Task: estimate the ML-DFT (r2SCAN) result for the (101) surface of TiWC2 [I41/amd].
Answer: surface energy 2.30 J/m²

Q: What does ML-DFT (r2SCAN) give for the (001) surface plane of LaYPd4Si4 [P4mm]?
A: The surface energy is 1.55 J/m².

Task: estimate the ML-DFT (r2SCAN) result for the (210) surface of Cu2As [Fm-3m].
Answer: surface energy 0.82 J/m²

Q: What does ML-DFT (PBEsol) give for the (100) surface plane of ZrWV [Imma]?
A: The surface energy is 2.76 J/m².